Predictions of a model fitted to DFT (not simulated directly)

[ML-r2SCAN+rVV10] Al3P3PtSe14 (space group R32) (remark: without LO-TO splitting): maximum zone-center phonon frequency (no LO-TO splitting) = 494 cm-1
[ML-r2SCAN+U] Mn5V4O12 (space group C2/c): average electron effective mass = 8.4 mₑ
[ML-r2SCAN+rVV10 with HSE06 band edges] ZrRh3(100) [Pm-3m] contact to InP(110) [F-43m] (remark: this method failed a lab check): n-type Schottky barrier = 0.40 eV
[ML-HSE06 hybrid DFT] ZnNi3O7 (space group R-3): ion-clamped dielectric constant = 7.44
[ML-r2SCAN with HSE06's shift] a-(La2O3)0.329(HfO2)0.386(Nb2O5)0.1(TiO2)0.186 (remark: a learned potential made the glass; this method failed a lab check): predicted Tauc gap = 4.60 eV
[ML-r2SCAN+U] Mg2MnO4 (space group P4122): bulk modulus B_0 = 163 GPa
[ML-r2SCAN+rVV10] Rb4CeY2Sc2PaSe12 (space group C2), neutral Y monovacancy, yttrium-rich environment: defect formation enthalpy ΔH_f = 6.28 eV
[ML-HSE06 hybrid DFT] Y3TiO5(OH)3 (space group Cm): predicted energy band gap = 5.52 eV
[ML-r2SCAN+rVV10] Pb(111)/NbC(001) (rock salt structure) stack (remark: this method failed a lab check): work of separation W_sep = 1.01 J m-2
[ML-HSE06 hybrid DFT] CsYMnS3 (space group Cmcm): predicted energy band gap = 3.20 eV
[ML-r2SCAN with HSE06 band edges] Au2Bi on SiGe(001) (remark: this method failed a lab check): n-type Schottky barrier = 0.79 eV
[ML-r2SCAN meta-GGA] Lu3Mo on top of a-HfO2 (remark: a learned potential made the glass; this method failed a lab check): gate electrode EWF = 3.29 eV
[ML-r2SCAN+rVV10] SrWO4(101) [I41/a] on a TiIr3(111) [Pm-3m] substrate (remark: this method failed a lab check): work of separation W_sep = 1.19 J m-2
[ML-G0W0 with spin-orbit coupling] GeSbSe (space group C2/m): predicted energy band gap = 0.71 eV
[ML-r2SCAN meta-GGA] YMg11Pd (space group C2/m): shear modulus G = 28.1 GPa
[ML-r2SCAN meta-GGA] Cu2ZnInSe4 (space group I-42m): Drude plasma frequency = 2.72 eV